Rough figures, taken from calculations and perturbed at random.

We consider the complex formed by an interstitial fluorine atom and a missing silicon atom (F_i–V_Si) in 4H-SiC (remark: v_Si–F_i can rearrange into a lower defect; v_Si can rearrange into a lower defect), for which the approximate HSE06 E_bind for V_Si× + F_i′ -> (V_Si–F_i)′ (positive = bound) is about 3.62 eV.
The upper limit of the migration energy for three-dimensional diffusion for diffusion of interstitial molybdenum in TiO2 (P4_2/mnm, no. 136, rutile, net charge +6) (remark: r2SCAN's barrier changed by +0.97 eV from the smaller supercell to the larger, so it may not be converged in the cell's size), according to approximate r2SCAN, is about 1.45 eV.
As for diffusion of interstitial indium in SiC (F-43m, no. 216, 3C, triply positive), the 3D migration barrier with approximate HSE06 comes out at 3.57 eV.
Density functional theory with approximate r2SCAN puts the (6+/3+) level relative to the valence band maximum for C on O's site next to interstitial Ga in β-Ga2O3 (C2/m) (remark: C_O–Ga_i(+6) may not be converged) at 0.42 eV.
As for Hf migration by the interstitial mechanism in ZnTe (F-43m, zinc-blende, charge +1, unpaired electrons: 3) (remark: The search reached its limit of time before it had tried every likely hop, so a lower path is likelier than usual; If the spin changes on the way, to 1 unpaired electrons, the barrier in r2SCAN could be as low as 0.99 eV), the 3D migration barrier with approximate r2SCAN comes out at about 1.56 eV.
The metastable (3-/4-) level relative to the valence band maximum that approximate HSE06 assigns to P on Si's site next to P on Si's site in Si2N2O (Cmc21) (remark: some electrons of P_Si–P_Si(-4) may be the host's own; P_Si–P_Si(-4) may not be converged) is 6.2 eV.
The approximate r2SCAN functional places the grain boundary segregation free energy for the Nb impurity in Ru at T = 600 K at -0.40 eV.
The approximate HSE06 number for the 3D migration barrier of Ti migration by the interstitial mechanism in Cu2O (Pn-3m, cuprite, charge +2) (remark: At the lowest form or the saddle a carrier is only weakly bound, and spreads over much of the supercell; The lowest form's or the saddle's largest moves, in the smaller cell and then in HSE06, add up to over 0.8 Å, so HSE06's value is less sure; At the highest saddle the closed shell isn't the lowest electronic state) is about 1.16 eV.
Estimated energy of the lowest-lying structure found with net charge -2 and pair distance 3.64 Å, referenced to the closest pair for the complex formed by zinc on the gallium site and nitrogen on the oxygen site (Zn_Ga–N_O) in monoclinic Ga2O3 (approximate r2SCAN): -0.32 eV.
Entry for the a-Ti0.50(Si,Ge)0.50/Si0.5Ge0.5 interface with As replacing Ge at site 3 of the amorphous film (1 Ti and 3 Ge neighbours, sample 11): approximate r²SCAN (VASP, unrelaxed, k points: 4) segregation energy ΔE_seg vs. bulk = about -1.1 eV.
The (4+/3+) level's depth below the conduction band minimum for the complex formed by zinc on the aluminum site and carbon on the nitrogen site (Zn_Al–C_N) in wurtzite AlN (remark: C_N–Zn_Al(+4) can rearrange into a lower defect; C_N–Zn_Al(+4) may not be converged; C_N–Zn_Al(+3) has rearranged away from the named sites), according to approximate HSE06, is 4.94 eV.
